Estimates, from a fitted model

For each compound: ML-estimated energy gap [electronvolts]; ML-estimated volume per atom [Å³]
Fe2S0.75Se0.25O6, 2.40, 11.88
TiCo0.96Mo0.04Sb, 0.95, 16.93
Rb2Cd(MoO3)2, 1.62, 15.29
BaCdSiSe4, 3.03, 28.7
RbLaPdO3 (C2/m), 1.60, 16.72
Zn2Sb0.01P0.99N3, 3.75, 10.62
Al0.9Ga0.1As, 2.25, 22.6
Sc0.8Cr0.2TlS2, 1.27, 22.4
AgNa0.05Ga0.95S2, 2.70, 21.4
Rb2Sn2S5, 2.41, 28.7
Rb3Cr3Si2S13, 1.50, 24.1
SrZrTa2O8, 4.28, 12.95
Sr2.98Hg0.02Al2O6, 5.23, 13.23
NaGd(SiO3)2, 6.73, 12.38
Sn0.891Si0.099In0.02Ga0.02Te, 0.40, 31.6
Cu0.03Ag0.97HgAsS3, 1.87, 22.0